# Output of a DFT surrogate (not calculations)

We ran ML-HSE06 hybrid DFT on a lithium dopant on a zinc site (Li_Zn) in BaZn2As2 in Pnma (remark: further charges may be stable) and found that its trap level E_t − E_v (1+/0) is 0.01 eV. We ran ML-r2SCAN with HSE06 band edges on a gallium dopant on an antimony site (Ga_Sb) in ScNiSb in F-43m (remark: further charges may be stable) and found that its trap level E_t − E_v (1+/0) is 0.01 eV. We ran ML-HSE06 hybrid DFT on a cobalt dopant on an aluminum site (Co_Al) in AlN in P6_3mc (remark: further charges may be stable) and found that its trap level E_t − E_v (1+/0) is 0.66 eV. We ran ML-DD-RSH-CAM on Tm on Cd's site in Rb2CdCl4 in I4/mmm (remark: further charges may be stable; 4f levels left out) and found that its trap level E_t − E_v (1+/0) is 5.88 eV. When a silicon dopant on a boron site (Si_B) in Ba3(BO3)P in P6_3/mmc is calculated with ML-HSE06 hybrid DFT (remark: further charges may be stable), the trap level E_t − E_v (1+/0) is 0.67 eV. We ran ML-r2SCAN+rVV10 with HSE06 band edges on F on Se's site in Rb3GeAsSe7 in P-1 (remark: further charges may be stable) and found that its trap level E_t − E_v (1+/0) is 1.05 eV. We ran ML-DD-RSH-CAM on a silver self-interstitial (Ag_i) in AgZnPO4 in P2_1/c (remark: further charges may be stable) and found that its trap level E_t − E_v (1+/0) is 4.63 eV. We ran ML-HSE06 hybrid DFT on a lanthanum dopant on a barium site (La_Ba) in BaHfF6 in R-3m (remark: further charges may be stable) and found that its trap level E_t − E_v (1+/0) is 8.18 eV.